Machine-learning estimates, not calculations

Q: What does ML-r2SCAN+rVV10 give for YF3(111) with a Rh(111) overlayer (remark: this method failed a lab check: a work of adhesion's change between two substrates)?
A: The ideal work of separation is 0.68 J m-2.

Task: estimate the ML-r2SCAN+rVV10 result for Ti(0001)/YN(100) (remark: this method failed a lab check: work of separation).
Answer: ideal work of separation 2.6 J m-2